# Machine-learning estimates for materials that may not exist

Q: What does ML-r²SCAN+rVV10 give for monoclinic ScIn3Ge8Bi4Te20 (Cc)?
A: The hole mass is 0.86 m_e.

Q: What does ML-HSE06 with spin-orbit coupling where it matters, averaged at 300 K, over all directions give for rhombohedral MgSe2 (R-3m)?
A: The mean hole mass in HSE06 is 0.71 mₑ.

Q: What does ML-HSE06 with spin-orbit coupling where it matters, averaged at 300 K, over all directions give for rhombohedral RhRbS2 (R-3m)?
A: The mean hole mass in HSE06 is 1.47 mₑ.

Q: What does ML-r²SCAN+rVV10 give for Rb2Hg(CN)4 (Aem2)?
A: The hole mass is 5.3 m_e.

Q: What does ML-r²SCAN+rVV10 give for tetragonal YTl9Te6 (I4/m)?
A: The hole mass is 0.304 m_e.

Q: What does ML-r²SCAN+rVV10 give for monoclinic Bi9Nb2Gd3I2Cl12O16 (C2)?
A: The hole mass is 2.16 m_e.

Task: estimate the ML-DFT-r2SCAN result for orthorhombic PtSc2SrO6 (Cmmm).
Answer: hole mass 1.81 m_e

Q: What does ML-r²SCAN+rVV10 give for monoclinic Bi7Mn8LuSr8O4 (P21)?
A: The hole mass is 1.07 m_e.

Q: What does ML-DFT-r2SCAN give for KBa4Na3B4O12 (C2/m)?
A: The hole mass is 4.9 m_e.

Q: What does ML-r²SCAN+rVV10 give for monoclinic AlAg5S4 (Pc)?
A: The hole mass is 1.34 m_e.

Task: estimate the ML-DFT-r2SCAN result for rhombohedral K2SrC2O6 (R-3m).
Answer: hole mass 2.60 m_e

Q: What does ML-DFT-r2SCAN give for Sr3As4 (Fdd2)?
A: The hole mass is 1.48 m_e.

Q: What does ML-DFT-r2SCAN give for triclinic ScNa2YO4 (P-1)?
A: The hole mass is 2.91 m_e.

Task: estimate the ML-r²SCAN+U result for monoclinic Na2Mg3P2O10H2 (C2/c).
Answer: hole mass 9.1 m_e

Task: estimate the ML-r²SCAN+U result for monoclinic BaAl2(HAsO4)(AsO4)(OH)·H2O (P21/c).
Answer: hole mass 5.7 m_e

Task: estimate the ML-DFT-r2SCAN result for monoclinic Ca4Sb6O19 (P2/m).
Answer: hole mass 5.2 m_e